Values estimated by a neural network (not first-principles results).

We ran ML-r2SCAN, quasi-harmonic to first order on Ni2CoFe3(PO4)6 in R3 and found that its mean linear thermal expansion coefficient at 300 K from r2SCAN is 6 ppm/K.

When a TaB/GaP(001) Schottky junction is calculated with ML-r2SCAN with HSE06 band edges (remark: this method failed a lab check), the n-SBH is 1.1 eV.

When a LaNi3/BP(001) Schottky junction is calculated with ML-r²SCAN, the interfacial energy γ is -0.2 J m-2.

We ran ML-r2SCAN+rVV10 with HSE06 band edges on Co(0001)/Li2O(111) and found that its n-SBH is 5.2 eV.

We ran ML-r2SCAN+rVV10 on K3Y3HfS8 in R-3m and found that its hole effective mass is 0.9 m0.

When SeV2B in Cmcm is calculated with ML-r²SCAN, the G-modulus is 88 GPa.

When a Hf2Ga3/Ga2AsP(001) Schottky junction is calculated with ML-r²SCAN, the interfacial energy γ is 0.7 J m-2.

We ran ML-r2SCAN+rVV10 with HSE06 band edges on Pb(111) on LiYF4(101) (scheelite structure) and found that its n-SBH is 3.8 eV.

When La2GeTe4 in Cm is calculated with ML-r2SCAN+rVV10, the electron effective mass m* is 0.4 m0.

We ran an ML model of the study of a defect (r2SCAN+rVV10, against HSE06's band edges) on H_i in ordered Sb2Se2.625S0.375 in P-1 (remark: further charges may be stable) and found that its formation energy of the defect with the Fermi level at mid-gap, under growth conditions that favour it is 1.0 eV.

When P4/nmm HfSiS(001) on F-43m GaSb(111)B, fit 2 is calculated with ML-r2SCAN+rVV10 with HSE06 band edges (remark: this method failed a lab check), the n-SBH is 1.0 eV.

When K4MgBi2 in R-3m is calculated with ML-r2SCANh (remark: without LO-TO splitting), the highest-frequency Γ mode without LO–TO splitting is 297 cm^-1.

When amorphous Zr64Te23W13 oxide is calculated with ML-r2SCAN+rVV10 (remark: a learned potential made the glass), the material density is 5.6 g cm⁻³.

We ran ML-r²SCAN on K2Na6SiTeO9 in R-3 and found that its bulk modulus B0 is 63 GPa.

When the (10-11) surface of Cu3Sn2Sb in P63/mmc is calculated with ML-PBEsol, the surface energy σ is 0.8 J m-2.

We ran ML-r²SCAN on Sn2GeO6 in C2/c and found that its formation energy per atom is -1.6 eV/atom.

We ran ML-r2SCAN+rVV10 with HSE06 band edges on the TiAl3(101)/ferroelectric orthorhombic HfO2(210) interface (remark: this method failed a lab check) and found that its n-SBH is 1.6 eV.

We ran ML-PBEsol on YFe2PdHf in Cmcm and found that its bulk modulus B0 is 134 GPa.

We ran ML-r²SCAN on an YIr2/Si(111) Schottky junction, with interfacial Li and found that its interfacial energy γ is -0.3 J m-2.

We ran ML-r2SCAN+rVV10 with HSE06 band edges on monolayer MoSSe (Se side down) on Ti3C2Cl2 (remark: this method failed a lab check) and found that its n-SBH is 1.0 eV.

When AlAgMo2O4 in P-1 is calculated with ML-r²SCAN, the bulk modulus B0 is 186 GPa.

When monolayer WSi2N4 on a Sb(01-12) electrode is calculated with ML-r2SCAN+rVV10 with HSE06 band edges (remark: this method failed a lab check), the n-SBH is 1.1 eV.

We ran ML-HSE06 + spin-orbit coupling on a Si0.625Ge0.375/Al0.125Ga0.875As heterostructure, (001) orientation, at the in-plane lattice constant of Si0.5625Ge0.4375 (remark: this method failed a lab check) and found that its valence band offset (Si0.625Ge0.375 relative to Al0.125Ga0.875As) is 0.0 eV.

When amorphous Al92Ga8 oxide is calculated with ML-r²SCAN (remark: a learned potential made the glass), the static dielectric constant is 9.